Crystal  Symmetry  System  Theory  Remark  Result
La5GeBi2  No. 55  paired Ge-on-La and La-on-Ge antisites, charge: 0  ML-r2SCAN+rVV10  -  energy to exchange two nearby atoms 3.6 eV
In0.1875Al0.125Ga0.6875As0.875Sb0.125/Al0.8125Ga0.1875As0.875P0.125 heterostructure on GaAs(001)  -  -  ML-HSE06 with spin–orbit coupling  this method failed a lab check  electron barrier from the first layer into the second 0.2 eV
cubic SrS (100)/cubic GaAs (100) heterointerface  -  -  ML-r2SCAN+rVV10 with HSE06 band edges  -  valence offset (film less substrate) -2.0 eV
hexagonal WC (10-10)/orthorhombic MoO3 (100)  -  -  ML-r2SCAN+rVV10 with HSE06 band edges  this method failed a lab check  electron barrier 0.3 eV
Y2Rh3Au  No. 166  (10-14) surface plane  ML-r²SCAN  -  surface energy 1.7 J/m2
V2Ga5/SiGe (110) contact  -  -  ML-r2SCAN with HSE06 band edges  this method failed a lab check  electron barrier 0.7 eV
amorphous Sb62Mg38 oxynitride with 12% N  -  -  ML-HSE  a learned potential made the glass  estimated gap with tail states 3.2 eV
ZnCr2Tc5Ni4Ge3  R-3m  -  ML-r²SCAN  -  estimated band gap 0.0 eV